Estimates, from a fitted model

# ML-estimated refractive index; ML-estimated volume modulus [GPa]; ML-estimated Young's modulus E [gigapascals]; ML-estimated energy gap [eV]; ML-estimated melting point [K]
Sn(TeO3)2: 2.01 32.2 57 4.10 1100
Fe₂PbO₄.₀₉F₁.₉₂H₀.₀₈: 2.26 118 130 2.09 1200
ZrTeO5 [C2/c]: 2.03 147 210 3.79 1700
BaSc₄Hf₅O₁₇: 2.08 180 250 5.10 2400
Zn₂H₄NCl₅: 1.63 16.4 21 5.61 480
GeMgP₂: 2.95 71 90 2.08 1300
Sn₀.₉₇Ge₀.₀₃S₂: 2.75 29.3 51 2.21 1000
Sc0.5Zr0.6F3.4: 1.27 56 90 4.19 1500